NaRaTiNbTe6 (F-43m) by ML-r²SCAN -> DFT+SOC formation energy -0.92 eV/atom
Li4Mg6Zn3Ag4H4 (P3m1) by ML-r²SCAN -> N(EF) with SOC 0.198 per eV per atom